Cd₂Se₃O₈ (C2/c, monoclinic), at 300 K; ML-r2SCAN meta-GGA; median τ of heat-carrying phonons 6 ps
Na6Li8TiTe2O15 (Fm-3m), at 300 K; ML-r2SCAN meta-GGA; median τ of heat-carrying phonons 5 ps
SrCaSe₂ (R-3m, rhombohedral), at 300 K; ML-r2SCAN+rVV10; median τ of heat-carrying phonons 12 ps
Cs₃Na₅H₈ (R-3m, rhombohedral), at 300 K; ML-r2SCAN meta-GGA; median τ of heat-carrying phonons 12 ps
Ba₄GeSe₅ (I4, tetragonal), at 300 K; ML-r2SCAN+rVV10; median τ of heat-carrying phonons 5 ps
ZnBr₂·2H₂O (Immm, orthorhombic), at 300 K; ML-r2SCAN meta-GGA; median τ of heat-carrying phonons 3.6 ps
TiIn8Cu4Ge3O24 (P21/c), at 300 K; ML-r2SCAN+U; median τ of heat-carrying phonons 13 ps
Ba₃Cd₂P₄ (C2/m, monoclinic), at 300 K; ML-r2SCAN meta-GGA; median τ of heat-carrying phonons 14 ps
Au2ZrTiO5 (R-3m), at 300 K; ML-r2SCAN+U; median τ of heat-carrying phonons 3.5 ps
Bi₂Sn₂Te₅ (Cc, monoclinic), at 300 K; ML-r2SCAN+rVV10; median τ of heat-carrying phonons 12 ps
barium zirconium trisilicate (P-6c2, hexagonal), at 300 K; ML-r2SCAN meta-GGA; median τ of heat-carrying phonons 8 ps
NaWSbO₆ (Imma, orthorhombic), at 300 K; ML-r2SCAN meta-GGA; median τ of heat-carrying phonons 2.5 ps
KLiEuNbO₅ (P4/nmm, tetragonal), at 300 K; ML-r2SCAN meta-GGA; median τ of heat-carrying phonons 10 ps
YScAl₄N₆ (P2₁, monoclinic), at 300 K; ML-r2SCAN meta-GGA; median τ of heat-carrying phonons 24 ps
Be₄CrCu₂P₂N₈ (R3m, rhombohedral), at 300 K; ML-r2SCAN meta-GGA; median τ of heat-carrying phonons 17 ps
BiAsO₃ (P2₁/c, monoclinic), at 300 K; ML-r2SCAN+rVV10; median τ of heat-carrying phonons 10 ps
bismuth orthoborate (P2₁/c, monoclinic), at 300 K; ML-r2SCAN+rVV10; median τ of heat-carrying phonons 7 ps
spessartine garnet Mn₃Al₂Si₃O₁₂, at 300 K; ML-r2SCAN+U; median τ of heat-carrying phonons 3.5 ps
Sr2Ag2AsP (P-6m2), at 300 K; ML-r2SCAN+rVV10; median τ of heat-carrying phonons 9 ps
Ca₈MgZn₃As₈ (Fmm2, orthorhombic), at 300 K; ML-r2SCAN+rVV10; median τ of heat-carrying phonons 8 ps
LiGeBiO₄ (I-4, tetragonal), at 300 K; ML-r2SCAN meta-GGA; median τ of heat-carrying phonons 10 ps
YCrW₂O₈ (P2/c, monoclinic), at 300 K; ML-r2SCAN+U; median τ of heat-carrying phonons 9 ps
MgMnGa₄S₈ (C2, monoclinic), at 300 K; ML-r2SCAN meta-GGA; median τ of heat-carrying phonons 42 ps
InWO₄ (Cmmm, orthorhombic), at 300 K; ML-r2SCAN+U; median τ of heat-carrying phonons 15 ps
Ba₃As₄ (Fdd2, orthorhombic), at 300 K; ML-r2SCAN+rVV10; median τ of heat-carrying phonons 16 ps
GeB₂P₂Se₇ (P-1, triclinic), at 300 K; ML-r2SCAN meta-GGA; median τ of heat-carrying phonons 13 ps
Cu3PtO4 (Pmna), at 300 K; ML-r2SCAN+U; median τ of heat-carrying phonons 47 ps
AgCrHfS₄ (Cc, monoclinic), at 300 K; ML-r2SCAN meta-GGA; median τ of heat-carrying phonons 4.0 ps
Si₂TeSe₂ (Cc, monoclinic), at 300 K; ML-r2SCAN+rVV10; median τ of heat-carrying phonons 8 ps
C₁₀H₆Cu₃N₁₆O₄ (P2₁/c, monoclinic), at 300 K; ML-r2SCAN meta-GGA; median τ of heat-carrying phonons 4 ps
SnGe2Si (I-42d), at 300 K; ML-r2SCAN meta-GGA; median τ of heat-carrying phonons 162 ps
Ag₂In₂TeS₃ (C2, monoclinic), at 300 K; ML-r2SCAN meta-GGA; median τ of heat-carrying phonons 6 ps